Estimates for ideal, clean interfaces

Q: What does ML-estimated r2SCAN+rVV10 give for cubic Sc3InN(110)/cubic LaRu2(110)?
A: The work of interfacial separation is 3.16 J m⁻².

Task: estimate the ML-estimated r2SCAN+rVV10 result for β-ThCl4(100)/rhombohedral Cs2O(0001).
Answer: work of interfacial separation 0.31 J m⁻²

Q: What does ML-estimated r2SCAN+rVV10 give for orthorhombic NiGe(001)/cubic NiAl(110)?
A: The work of interfacial separation is 2.44 J m⁻².

Q: What does ML-estimated r2SCAN+rVV10 give for rock-salt NbN(100)/orthorhombic ScGe(010)?
A: The work of interfacial separation is 1.71 J m⁻².

Task: estimate the ML-estimated r2SCAN+rVV10 result for F-43m YNiSb(110) on Immm RbO(011).
Answer: work of interfacial separation 0.71 J m⁻²

Task: estimate the ML-estimated r2SCAN+rVV10 result for B2 NdCd(111)/monoclinic MoO2(010).
Answer: work of interfacial separation 3.26 J m⁻²

Q: What does ML-estimated r2SCAN+rVV10 give for tetragonal Mn2Au(110)/hexagonal CdS(10-10) (remark: this method failed a lab check: work of separation)?
A: The work of interfacial separation is 1.11 J m⁻².

Task: estimate the ML-estimated r2SCAN+rVV10 result for orthorhombic PdGe(111)/orthorhombic WTe2(001).
Answer: work of interfacial separation 1.1 J m⁻²

Q: What does ML-estimated r2SCAN+rVV10 give for tetragonal XeF2(101)/cubic SrS(100)?
A: The work of interfacial separation is 0.65 J m⁻².

Q: What does ML-estimated r2SCAN+rVV10 give for P4/nmm PrOCl(001) on R-3m CuCrO2(1-102)?
A: The work of interfacial separation is 0.54 J m⁻².

Q: What does ML-estimated r2SCAN+rVV10 give for cubic BaMoO3(100)/tetragonal BaNb7O9(001)?
A: The work of interfacial separation is 3.08 J m⁻².

Q: What does ML-estimated r2SCAN+rVV10 give for tetragonal Ba4As2O(110)/tetragonal Li2CN2(100)?
A: The work of interfacial separation is 0.21 J m⁻².

Task: estimate the ML-estimated r2SCAN+rVV10 result for B1 LiF(100)/matlockite-type BaHBr(001).
Answer: work of interfacial separation 0.21 J m⁻²

Task: estimate the ML-estimated r2SCAN+rVV10 result for body-centered cubic Nb(110)/cubic Fe(110).
Answer: work of interfacial separation 5 J m⁻²

Task: estimate the ML-estimated r2SCAN+rVV10 result for CaF2-type NiSi2(111)/orthorhombic PbO(100) (remark: this method failed a lab check: work of separation).
Answer: work of interfacial separation 0.42 J m⁻²

Q: What does ML-estimated r2SCAN+rVV10 give for hexagonal Ru(0001)/rhombohedral AlF3(10-11) (remark: this method failed a lab check: work of separation)?
A: The work of interfacial separation is 0.63 J m⁻².

Task: estimate the ML-estimated r2SCAN+rVV10 result for P4/mmm MnGa(001) on Pbcn W2C(111).
Answer: work of interfacial separation 4.29 J m⁻²

Task: estimate the ML-estimated r2SCAN+rVV10 result for hexagonal MoC(10-10)/orthorhombic Nb5B6(010).
Answer: work of interfacial separation 5.42 J m⁻²

Task: estimate the ML-estimated r2SCAN+rVV10 result for tetragonal Zr2Ni(110)/hexagonal Ru2B3(10-11).
Answer: work of interfacial separation 4.71 J m⁻²

Task: estimate the ML-estimated r2SCAN+rVV10 result for cubic TiC(100)/hexagonal SrPd5(10-10).
Answer: work of interfacial separation 2.38 J m⁻²

Q: What does ML-estimated r2SCAN+rVV10 give for Pm-3m Pd3Sn(111) on P6/mmm NbB2(0001)?
A: The work of interfacial separation is 4.22 J m⁻².

Q: What does ML-estimated r2SCAN+rVV10 give for cubic Ca(100)/face-centered cubic Al(111)?
A: The work of interfacial separation is 1.46 J m⁻².

Q: What does ML-estimated r2SCAN+rVV10 give for rhombohedral PtTe(0001)/trigonal Ti2O(0001)?
A: The work of interfacial separation is 2.56 J m⁻².

Task: estimate the ML-estimated r2SCAN+rVV10 result for hexagonal Pd2Ge(10-10)/rutile-type RuO2(100).
Answer: work of interfacial separation 1.76 J m⁻²